Predictions of a model fitted to DFT for real and hypothetical materials (not calculations)

With ML-r²SCAN, we obtain for orthorhombic ZnB4O7 [Pmn21] a κ_min of 2.93 W/mK.
Calculations on tetragonal Sr2CaMg4Ga8Ge3 [P4/mmm] with ML-r²SCAN (remark: probably metallic, and in good metals electrons carry most of the heat) yield a κ_min of 0.676 W/mK.
With ML-r²SCAN, we obtain for Cr6PtAu2 [P-62m] (remark: probably metallic, and in good metals electrons carry most of the heat) a κ_min of 0.786 W/mK.
Calculations on Sn2Sc [C2221] with ML-r²SCAN (remark: probably metallic, and in good metals electrons carry most of the heat) yield a κ_min of 0.611 W/mK.
Calculations on Ag5InSn [C2/c] with ML-r²SCAN (remark: probably metallic, and in good metals electrons carry most of the heat) yield a κ_min of 0.514 W/mK.
With ML-r²SCAN, we obtain for orthorhombic Zn6GaHf5 [Cmmm] (remark: probably metallic, and in good metals electrons carry most of the heat) a κ_min of 0.707 W/mK.
With ML-r2SCAN+U, we obtain for triclinic Sr2MoCrO6 [P-1] a κ_min of 1.54 W/mK.
Calculations on KVO2 [Cmcm] with ML-r²SCAN yield a κ_min of 1.07 W/mK.
Calculations on cubic SrZrAgSn [F-43m] with ML-r²SCAN (remark: probably metallic, and in good metals electrons carry most of the heat) yield a κ_min of 0.495 W/mK.
With ML-r²SCAN, we obtain for monoclinic Zr6C3O2N [C2/m] (remark: probably metallic, and in good metals electrons carry most of the heat) a κ_min of 1.74 W/mK.
Calculations on rhombohedral Ti4Ni2SnGe4 [R-3m] with ML-r²SCAN (remark: probably metallic, and in good metals electrons carry most of the heat) yield a κ_min of 1.03 W/mK.
Calculations on orthorhombic YScGaGe [Amm2] with ML-r²SCAN (remark: probably metallic, and in good metals electrons carry most of the heat) yield a κ_min of 0.88 W/mK.